Estimates for ideal, clean interfaces

P-3m1 Co2AlSi2(0001) on Fm-3m HoN(100)
functional: ML-estimated r2SCAN+rVV10
remark: this method failed a lab check: work of separation
work of separation W_sep: 1.84 J/m²

Nb₆C₅(110) [C2/m]/Ti₅Se₄(110) [I4/m] interface
functional: ML-estimated r2SCAN+rVV10
work of separation W_sep: 2.01 J/m²

HfN(100) [Fm-3m]/AuSn(10-10) [P6₃/mmc] interface
functional: ML-estimated r2SCAN+rVV10
work of separation W_sep: 1.49 J/m²

LuPd(110) [Pm-3m]/W(110) [Pm-3n] interface
functional: ML-estimated r2SCAN+rVV10
work of separation W_sep: 3.86 J/m²

Fe₄N(100) [Pm-3m]/Al(100) [Fm-3m] interface
functional: ML-estimated r2SCAN+rVV10
work of separation W_sep: 4.08 J/m²

Pm-3m Ba3SnO(110) on Pm-3m Fe4N(100)
functional: ML-estimated r2SCAN+rVV10
work of separation W_sep: 1.42 J/m²

V(110) [Im-3m]/TaSi₂(0001) [P6₄22] interface
functional: ML-estimated r2SCAN+rVV10
work of separation W_sep: 5.51 J/m²

P63/mcm Zr5Ge3(10-10) on F-43m SiGe(110)
functional: ML-estimated r2SCAN+rVV10
remark: this method failed a lab check: work of separation
work of separation W_sep: 3.25 J/m²